Estimates, from a fitted model

Columns: ML-estimated band-gap energy [electron-volts]; ML-estimated maximum zone-centre phonon frequency [cm⁻¹]; ML-estimated enthalpy of formation from the elements [eV/atom]
SmZnAs<sub>0.3</sub>P<sub>0.7</sub>S: 1.52 342 -1.42
B<sub>0.9</sub>In<sub>0.1</sub>As: 1.68 725 -0.07
CsLaMgTe3: 2.41 216 -1.46
rhombohedral Cr<sub>0.8</sub>In<sub>0.2</sub>GeTe<sub>3</sub> (R-3): 0.37 298 -0.29
LiPr<sub>2</sub>Bi<sub>3</sub>O<sub>8</sub>: 2.84 666 -2.22
K2Ga2.53Al0.47CuSe6: 1.94 374 -0.99
Sr3Ti2O5Cl4: 3.25 752 -3.09
Bi<sub>0.46</sub>In<sub>1.54</sub>Se<sub>2.61</sub>S<sub>0.39</sub>: 1.24 265 -0.53
RbInO<sub>2</sub>: 3.63 493 -1.82
NaGa<sub>5</sub>S<sub>8</sub>: 3.40 423 -1.02
CaSr2Se6Mo: 1.21 313 -1.43
CuPt3O6: 0.83 697 -0.64
Sr<sub>7.7668</sub>Ba<sub>0.2402</sub>Si<sub>2.043</sub>Bi<sub>7.949</sub>Se<sub>24</sub>: 0.86 333 -1.09
RbCl0.9F0.1: 8.20 155 -2.27
Cs0.97K0.03Sb2: 0.66 188 -0.41
La0.75Pr0.25ZnAsO: 1.37 442 -1.99
GeO<sub>0.55</sub>Se<sub>0.45</sub>: 1.62 575 -0.79
LaLi(SeO<sub>4</sub>)<sub>2</sub>: 5.09 923 -1.80
AgZn<sub>2</sub>HoO<sub>4</sub>: 2.78 645 -2.10
NdSe<sub>0.2</sub>S<sub>0.8</sub>Cl: 2.94 309 -2.51
cubic Li<sub>2</sub>S<sub>8</sub>Sn<sub>3</sub>Zn (Fd-3m): 2.05 383 -0.82
AlH<sub>10</sub>N<sub>2</sub>S<sub>0.95</sub>Se<sub>0.05</sub>F<sub>5</sub>: 5.74 2829 -1.40
LiF<sub>0.06</sub>Br<sub>0.94</sub>: 7.40 197 -1.87
PdInGaSe<sub>4</sub>: 1.46 282 -0.62